Q: What does ML-r2SCAN+rVV10 give for W(110) deposited on Sr-terminated SrSnO3(010) (orthorhombic perovskite structure) (remark: this method failed a lab check)?
A: The W_sep is 1.22 J/m².

Q: What does ML-r2SCAN+rVV10 give for Al(001) on BaF2(111) (fluorite structure) (remark: this method failed a lab check)?
A: The W_sep is 0.47 J/m².

Q: What does ML-r2SCAN+rVV10 give for K(110) deposited on MoN(10−10) (δ-MoN structure) (remark: this method failed a lab check)?
A: The W_sep is 1.05 J/m².

Q: What does ML-r2SCAN+rVV10 give for Fe(110) deposited on SnO2-terminated BaSnO3(001) (cubic perovskite structure) (remark: this method failed a lab check)?
A: The W_sep is 2.33 J/m².

Q: What does ML-r2SCAN+rVV10 give for Os(0001) on TiSi-ended Ti5Si3(0001) (Mn5Si3 structure) (remark: this method failed a lab check)?
A: The W_sep is 4.66 J/m².

Q: What does ML-r2SCAN+rVV10 give for Re(0001) deposited on YOF(0001) (rhombohedral oxyfluoride structure) (remark: this method failed a lab check)?
A: The W_sep is 0.56 J/m².

Q: What does ML-r2SCAN+rVV10 give for Al(111) deposited on Ta-terminated Ta2N(0001) (ε-Fe2N structure) (remark: this method failed a lab check)?
A: The W_sep is 4.25 J/m².

Task: estimate the ML-r2SCAN+rVV10 result for Ir(001) on CoSi(001) (FeSi structure) (remark: this method failed a lab check).
Answer: W_sep 4.88 J/m²

Task: estimate the ML-r2SCAN+rVV10 result for Pd(001) on NiGe(111) (MnP structure) (remark: this method failed a lab check).
Answer: W_sep 3.50 J/m²

Task: estimate the ML-r2SCAN+rVV10 result for Y(0001) deposited on N-terminated Ta2N(11−21) (ε-Fe2N structure) (remark: this method failed a lab check).
Answer: W_sep 3.14 J/m²

Task: estimate the ML-r2SCAN+rVV10 result for Sn(100) deposited on HfSiO4(101) (zircon structure) (remark: this method failed a lab check).
Answer: W_sep 0.75 J/m²

Task: estimate the ML-r2SCAN+rVV10 result for Fe(110) on MoSi2(101) (molybdenum disilicide structure) (remark: this method failed a lab check).
Answer: W_sep 4.28 J/m²

Task: estimate the ML-r2SCAN+rVV10 result for Tl(0001) on LaAlO3(11−20) (rhombohedral perovskite structure) (remark: this method failed a lab check).
Answer: W_sep 0.54 J/m²

Q: What does ML-r2SCAN+rVV10 give for RuAl(110) on TaSi2(11−21) (C40 structure) (remark: this method failed a lab check)?
A: The W_sep is 4.20 J/m².

Task: estimate the ML-r2SCAN+rVV10 result for Y(0001) deposited on Al-terminated Ti2AlN(0001) (211 MAX structure) (remark: this method failed a lab check).
Answer: W_sep 2.68 J/m²

Q: What does ML-r2SCAN+rVV10 give for Ta(110) deposited on Mg-terminated KMgF3(001) (cubic perovskite structure) (remark: this method failed a lab check)?
A: The W_sep is 0.62 J/m².

Q: What does ML-r2SCAN+rVV10 give for Sb(0001) deposited on AlF3(01−12) (rhombohedral trifluoride structure) (remark: this method failed a lab check)?
A: The W_sep is 0.22 J/m².

Task: estimate the ML-r2SCAN+rVV10 result for Ga(010) deposited on BeO(11−20) (wurtzite structure) (remark: this method failed a lab check).
Answer: W_sep 0.35 J/m²

Q: What does ML-r2SCAN+rVV10 give for CoAl(110) on AlF3(10−10) (rhombohedral trifluoride structure) (remark: this method failed a lab check)?
A: The W_sep is 0.25 J/m².

Q: What does ML-r2SCAN+rVV10 give for Tl(0001) deposited on B-terminated YB2(0001) (aluminium diboride structure) (remark: this method failed a lab check)?
A: The W_sep is 2.09 J/m².

Q: What does ML-r2SCAN+rVV10 give for Sb(0001) deposited on ZnGa2O4(001) (spinel structure) (remark: this method failed a lab check)?
A: The W_sep is 0.48 J/m².

Task: estimate the ML-r2SCAN+rVV10 result for Rh(111) deposited on ZrC(001) (rock salt structure) (remark: this method failed a lab check).
Answer: W_sep 3.57 J/m²

Q: What does ML-r2SCAN+rVV10 give for Pd(001) deposited on N-terminated TaN(11−21) (ε-TaN structure) (remark: this method failed a lab check)?
A: The W_sep is 3.25 J/m².

Q: What does ML-r2SCAN+rVV10 give for Ga(010) on Ti-ended Ti2AlC(0001) (211 MAX structure) (remark: this method failed a lab check)?
A: The W_sep is 3.71 J/m².